These calculated values have been blurred a little, so none is exact

crystal; space group; case; functional; remark; result
hexagonal gallium nitride; -; Be_Ga-F_i associate; approximate HSE; "Be_Ga–F_i can rearrange into a lower defect; F_i can rearrange into a lower defect"; complex binding energy (Be_Ga (q = -1) + F_i (q = -1) → (Be_Ga-F_i) (q = -2), positive = bound) -0.74 eV
α-germanium; -; Bi_Ge-C_Ge associate; approximate HSE; -; (0/-) CTL below the CBM -0.32 eV
rhombohedral perovskite lanthanum aluminate; -; N_O-N_O associate; approximate HSE; the host may rearrange around N_O(+2); complex binding energy (N_O (q = +2) + N_O (q = +2) → (N_O-N_O) (q = +4), positive = bound) 3.66 eV
beta-Si3N4; P63/m; Al on Si's site next to Ge on Si's site; approximate HSE; "Al_Si–Ge_Si(-3) has rearranged away from the named sites; some electrons of Al_Si–Ge_Si(-3) may be the host's own"; complex binding energy (Fermi energy at the conduction band edge, positive = bound) -1.11 eV
2H-WS2; P63/mmc; C on S's site next to Nb on W's site; approximate HSE; -; complex binding energy (neutral defects, positive = bound) -0.09 eV
monoclinic zirconia; -; Hf_Zr-Ti_Zr associate; approximate HSE; -; (0/-) CTL below the CBM 1.33 eV
BeO; P63mc; Ga migration by the interstitial mechanism, wurtzite, charge +3; approximate HSE; -; barrier to migration along the (0 0 1) plane 2.25 eV
C54 titanium disilicide; -; vacancy-assisted diffusion of substitutional Sn on Ti sites; approximate r²SCAN; -; migration barrier along [1 0 1] 3.76 eV
HfSiO4; I41/amd; Ti on Hf's site next to a vacancy of O; approximate HSE; -; complex binding energy (Ti_Hf (q = 0) + V_O (q = +1) → (Ti_Hf-V_O) (q = +1), positive = bound) 1.48 eV
w-aluminum nitride; -; Zr_Al-Zr_Al associate; approximate HSE; -; complex binding energy (Zr_Al (q = -1) + Zr_Al (q = -1) → (Zr_Al-Zr_Al) (q = -2), positive = bound) 1.52 eV
4H-silicon carbide; P6_3mc, #186; As_Si-V_Si associate; approximate HSE; "As_Si–v_Si can rearrange into a lower defect; v_Si can rearrange into a lower defect"; complex binding energy (As_Si (q = +1) + V_Si (q = -2) → (As_Si-V_Si) (q = -1), positive = bound) 1.31 eV
zinc-blende indium phosphide; -; C_P-Zn_In associate; approximate HSE; -; complex binding energy (neutral defects, positive = bound) -0.46 eV